Estimates, from a fitted model

# ML-estimated band gap [eV]; ML-estimated thermal conductivity [W/(m K)]; ML-estimated melting point T_m [K]; ML-estimated highest Γ-point phonon frequency [cm⁻¹]
Be0.85Ba0.15F2 = 10.76, 2.91, 810, 942
KTe2H3S6 = 2.42, 0.98, 500, 1411
Cs4As3SbSe7 = 1.60, 0.453, 790, 287
Tl1.92Cu0.08Hg3Se4 = 1.42, 0.333, 780, 223
Er2Te3O12 = 3.36, 3.73, 1500, 830
Gd2.95B1.05Te6 = 0.73, 0.84, 1400, 450
Mg3ScGa3S9 = 3.11, 1.94, 1400, 434
Na2CdSn2Se6 = 2.12, 0.88, 830, 266
Pb2Ta2O7 = 3.24, 1.79, 1700, 855
CuInSe1.83S0.17 = 0.99, 2.89, 1200, 283
Ni0.9Ir0.1P2 = 0.50, 10.6, 1500, 473
Si2Br0.4Cl1.6O3 = 7.02, 2.12, 690, 1279
LaCaSi7N11 = 4.53, 6.9, 2100, 1113
K2NaBiBr2.2I3.8 = 2.08, 0.307, 750, 174
Cd1.84Mn0.16NF = 2.25, 3.46, 1200, 530
Ca2InFeO5 = 2.23, 5.6, 1900, 697
RuK2O3 = 0.68, 2.41, 1200, 693
Tl4Al3PrTe11 = 0.87, 0.365, 920, 352
Ag3S2Al = 1.78, 0.53, 1100, 413
NiIn2GeSe5 = 1.13, 1.22, 1100, 272
HPO3 = 8.22, 2.66, 520, 2431
Bi1.25Sm0.75Te1.857S1.142 = 0.29, 0.65, 1200, 228
monoclinic Nb3Ca2KS10 [P21/m] = 1.52, 1.06, 1300, 449
TlCuZrO0.03S2.97 = 1.20, 0.87, 1200, 359